Surrogate-model predictions

| Compound | Method | Remark | Ideal work of separation [J m-2] |
|---|---|---|---|
| cubic BaMoO<sub>3</sub> (100)/orthorhombic Ir<sub>2</sub>Si (001) interface | ML-predicted r2SCAN+rVV10 | - | 2.07 |
| fcc Al (111)/bcc Cs (111) interface | ML-predicted r2SCAN+rVV10 | - | 0.6 |
| SnSe (010) (Cmcm)/rhombohedral AlF<sub>3</sub> (10-11) interface | ML-predicted r2SCAN+rVV10 | - | 0.21 |
| Pm-3m VTc(111) on R-3m NaInSe2(10-11) | ML-predicted r2SCAN+rVV10 | this method failed a lab check: work of separation | 2.24 |
| P63/mmc WB2(10-12) on Pm-3m ScAl3(111) | ML-predicted r2SCAN+rVV10 | - | 3.24 |
| cubic ScS (100)/orthorhombic AlGaN<sub>2</sub> (100) [wurtzite (11-20)] interface | ML-predicted r2SCAN+rVV10 | this method failed a lab check: work of separation | 2.44 |
| InSe (0001) (P-6m2)/cubic AlP (111)A interface | ML-predicted r2SCAN+rVV10 | - | 0.44 |
| Pm-3m AuZn(111) on Cmcm CaAg(001) | ML-predicted r2SCAN+rVV10 | - | 2.29 |
| rock-salt InTe (100)/tetragonal CoGa<sub>3</sub> (001) interface | ML-predicted r2SCAN+rVV10 | - | 1.41 |
| cubic PdCu<sub>3</sub> (100)/rhombohedral Ga<sub>2</sub>O<sub>3</sub> (0001) interface | ML-predicted r2SCAN+rVV10 | this method failed a lab check: work of separation | 1.5 |
| Pm-3m TmIn3(111) on 4H SiC(0001)A | ML-predicted r2SCAN+rVV10 | this method failed a lab check: work of separation | 3.58 |
| tetragonal FeNi (100)/tetragonal ZrO<sub>2</sub> (001) interface | ML-predicted r2SCAN+rVV10 | this method failed a lab check: work of separation | 2.19 |
| P-3m1 AgScSe2(10-12) on P63/mmc BaAgP(10-12) | ML-predicted r2SCAN+rVV10 | - | 1 |
| hexagonal MoTe<sub>2</sub> (0001)/orthorhombic LaOS (110) interface | ML-predicted r2SCAN+rVV10 | - | 0.41 |
| bcc Nb (100)/hexagonal NiAs (10-11) interface | ML-predicted r2SCAN+rVV10 | - | 3.99 |
| Pm-3m MgAg(110) on P212121 BeO2H2(001) | ML-predicted r2SCAN+rVV10 | this method failed a lab check: work of separation | 0.67 |
| hexagonal V<sub>2</sub>AlC (0001)/tetragonal Hf<sub>5</sub>Te<sub>4</sub> (110) interface | ML-predicted r2SCAN+rVV10 | - | 2.66 |
| cubic Na<sub>2</sub>S (110)/orthorhombic Ag<sub>2</sub>GeS<sub>3</sub> (100) interface | ML-predicted r2SCAN+rVV10 | - | 0.46 |
| Fm-3m Al(111) on I-42d CuGaSe2(101) | ML-predicted r2SCAN+rVV10 | this method failed a lab check: work of separation | 0.9 |
| cubic LaRu<sub>2</sub> (100)/cubic LaAlO<sub>3</sub> (100) interface | ML-predicted r2SCAN+rVV10 | this method failed a lab check: work of separation | 2.12 |
| pyrite-type CuS<sub>2</sub> (100)/rhombohedral Ni<sub>3</sub>S<sub>2</sub> (10-11) interface | ML-predicted r2SCAN+rVV10 | - | 1.34 |
| cubic FeNi<sub>3</sub> (110)/orthorhombic RuB<sub>2</sub> (110) interface | ML-predicted r2SCAN+rVV10 | - | 3.92 |
| I4/mcm Hf2Ge(211) on I4/mcm Cr5B3(101) | ML-predicted r2SCAN+rVV10 | - | 4.75 |
| CuPd (110)/NiGe (210) interface | ML-predicted r2SCAN+rVV10 | this method has passed no lab check, and failed one on pairs that react | 2.96 |
| α-Ti<sub>3</sub>SiC<sub>2</sub> (0001)/cubic TiIr<sub>3</sub> (110) interface | ML-predicted r2SCAN+rVV10 | - | 5.9 |
| hexagonal Ni<sub>3</sub>N (10-11)/orthorhombic SrZnO<sub>2</sub> (001) interface | ML-predicted r2SCAN+rVV10 | this method failed a lab check: work of separation | 1.92 |
| tetragonal Pt<sub>3</sub>Ge (112)/rhombohedral Bi (01-12) interface | ML-predicted r2SCAN+rVV10 | - | 1.9 |
| R-3m NaHF2(01-12) on I4/mcm BaTe2(112) | ML-predicted r2SCAN+rVV10 | - | 0.38 |
| Y(0001) on S-ended Ti2SC(0001) (211 MAX structure) | ML-predicted r2SCAN+rVV10 | this method has passed no lab check, and failed one on pairs that react | 3.51 |
| hexagonal ZrB<sub>2</sub> (10-11)/MAX-phase Ti<sub>2</sub>GaN (0001) interface | ML-predicted r2SCAN+rVV10 | - | 4.23 |
| Fm-3m Al(111) on Pnnm CaBr2(110) | ML-predicted r2SCAN+rVV10 | this method failed a lab check: work of separation | 0.21 |
| orthorhombic BiInO<sub>3</sub> (110)/cubic GaAs (100) interface | ML-predicted r2SCAN+rVV10 | - | 0.93 |